ML-r²SCAN+rVV10 gives amorphous Se22In7Te71 (remark: a learned potential made the glass) a gravimetric density of 5.57 g/cm3.

ML-r²SCAN+rVV10 gives amorphous Si0.78Ti0.13Zn0.09O1.06N0.57 (remark: a learned potential made the glass) a gravimetric density of 2.93 g/cm3.

ML-r²SCAN+rVV10 gives amorphous Se57S36Ge7 (remark: a learned potential made the glass) a gravimetric density of 3.43 g/cm3.

ML-r²SCAN+rVV10 predicts that amorphous Se53Si27Al12Te8 (remark: a learned potential made the glass) has a gravimetric density of 3.50 g/cm3.

ML-r²SCAN+rVV10 predicts that amorphous SiO2-Al2O3-B2O3 (molar ratio 67.5:18.5:13.9) (remark: a learned potential made the glass) has a gravimetric density of 2.27 g/cm3.

ML-r²SCAN+rVV10 predicts that amorphous GeO2/TiO2-doped SiO2 (14 mol% GeO2 and 4 mol% TiO2) (remark: a learned potential made the glass) has a gravimetric density of 2.44 g/cm3.

ML-r²SCAN+rVV10 gives amorphous SiO2-Al2O3-B2O3 (molar ratio 76.5:17.9:5.6) (remark: a learned potential made the glass) a gravimetric density of 2.32 g/cm3.

ML-r²SCAN+rVV10 predicts that amorphous Hf0.89Sr0.11O1.52N0.25 (remark: a learned potential made the glass) has a gravimetric density of 9.04 g/cm3.

ML-r²SCAN+rVV10 predicts that amorphous Sn0.73In0.27O1.865 (remark: a learned potential made the glass) has a gravimetric density of 6.67 g/cm3.

ML-r²SCAN+rVV10 predicts that amorphous Si0.32Ca0.31B0.25Ta0.12O0.85N0.52 (remark: a learned potential made the glass) has a gravimetric density of 3.61 g/cm3.

ML-r²SCAN+rVV10 predicts that amorphous Al2O3-HfO2-SiO2 (molar ratio 43.9:43.2:12.9) (remark: a learned potential made the glass) has a gravimetric density of 5.37 g/cm3.

ML-r2SCAN meta-GGA predicts that amorphous Cu64Ta36 (remark: a learned potential made the glass) has a gravimetric density of 12.44 g/cm3.

ML-r²SCAN+rVV10 gives amorphous TiO2-GeO2-Ta2O5 (molar ratio 48.5:48.5:3.1) (remark: a learned potential made the glass) a gravimetric density of 4.14 g/cm3.

ML-r²SCAN+rVV10 gives amorphous Al2O3-B2O3-MgO-TiO2 (molar ratio 22:19.9:34:24.1) (remark: a learned potential made the glass) a gravimetric density of 2.93 g/cm3.

ML-r²SCAN+rVV10 gives amorphous Zr0.76Mg0.24O1.32N0.29 (remark: a learned potential made the glass) a gravimetric density of 5.08 g/cm3.

ML-r²SCAN+rVV10 gives amorphous As51Y49 (remark: a learned potential made the glass) a gravimetric density of 5.31 g/cm3.

ML-r²SCAN+rVV10 gives amorphous Se75As15Sb10 (remark: a learned potential made the glass) a gravimetric density of 4.56 g/cm3.

ML-r²SCAN+rVV10 gives amorphous Se52As19Ge16Ga13 (remark: a learned potential made the glass) a gravimetric density of 4.59 g/cm3.

ML-r2SCAN meta-GGA gives amorphous Ni58B24Si18 (remark: a learned potential made the glass) a gravimetric density of 7.13 g/cm3.

ML-r²SCAN+rVV10 gives amorphous Te44Ge36Se20 (remark: a learned potential made the glass) a gravimetric density of 5.08 g/cm3.

ML-r²SCAN+rVV10 gives amorphous Al64B28Mg8 oxide (remark: a learned potential made the glass) a gravimetric density of 2.83 g/cm3.

ML-r²SCAN+rVV10 predicts that amorphous SiO2-Na2O-B2O3-TiO2 (molar ratio 57.7:17.4:16.8:8.1) (remark: a learned potential made the glass) has a gravimetric density of 2.30 g/cm3.

ML-r²SCAN+rVV10 predicts that amorphous Te46Sb33Ge21 (remark: a learned potential made the glass) has a gravimetric density of 5.78 g/cm3.

ML-r²SCAN+rVV10 gives amorphous Te53Zr33Se14 (remark: a learned potential made the glass) a gravimetric density of 5.51 g/cm3.